All results below come from a machine-learned surrogate that estimates what the named method would give; none is a calculation or measurement. Some random noise has been added.

Within the estimated r2SCAN approximation, the interfacial work of separation (both surfaces relaxed, impurity retained by the one that binds it more strongly) for the Ru(0001)/LiTaO3(10-10) (lithium niobate structure) stack with 10.7 atoms of O per square nanometre between the layers (remark: not checked against measurements) takes the value 0.17 J/m2.
Next is LiTaO3(10-10) (lithium niobate structure) coated with Sn(100), with O impurities at 5.7e14 cm⁻² at the boundary (remark: this method failed a lab check: a work of adhesion's change between two substrates), where estimated r2SCAN+rVV10 puts the work of separation (relaxed separated slabs minus the joined interface, per unit area, with the impurity on its preferred side) at 0.6 J/m².
We consider the Co(0001)/A-type sesquioxide-type La2O3(0001) interface with 5.0e14 C atoms per square centimetre (remark: not checked against measurements), for which the estimated r2SCAN relaxed work of separation (cost per unit area of detaching the film, with the impurity on the more favourable face) is 1.1 J/m2.
We consider the TiN(001)/FeSi-type CoSi(001) interface with an amount of C equivalent to 0.17 ML (remark: this method has passed no lab check, and failed one on pairs that react), for which the estimated r2SCAN+rVV10 film-substrate work of separation (including relaxation, with the impurity remaining on the surface where it is more stable) is 2.1 J/m2.
With estimated r2SCAN+rVV10, the relaxed work of separation (impurity left on the energetically preferred surface) for Cr(110) deposited over 0.60 ML of Cr on CrB-type NbB(111) (remark: this method has passed no lab check, and failed one on pairs that react) is 4.00 J/m².
When Au(111) deposited over 6.2e14 atoms/cm² of S on CoSi(110) (FeSi structure) (remark: this method has passed no lab check, and failed one on pairs that react) is treated with estimated r2SCAN+rVV10, the separation energy per unit area (after relaxation, impurity kept on the side that minimizes the energy) is 0.59 J/m².
[estimated r2SCAN] The relaxed work of separation (cost per unit area of detaching the film, with the impurity on the more favourable face) for Ag(111) bonded to Ti-ended Ti5Si3(0001) (Mn5Si3 structure) with 0.43 ML of N in between (remark: not checked against measurements) is about 0.49 J/m2.
The interfacial work of separation (both surfaces relaxed, impurity retained by the one that binds it more strongly) that estimated r2SCAN+rVV10 assigns to Pd(111) on tetragonal zirconia-type ZrO2(101) with C impurities at 1.3e15 cm⁻² trapped beneath the film (remark: this method failed a lab check: a work of adhesion's change between two substrates) is 0.5 J/m2.
This section concerns Al(001) bonded to TaSi2(0001) (C40 structure) with F at 1.00 monolayer coverage in between (remark: this method has passed no lab check, and failed one on pairs that react), whose work of separation (relaxed, with the impurity staying on whichever surface gives the lower energy) in estimated r2SCAN+rVV10 is 1.32 J/m2.
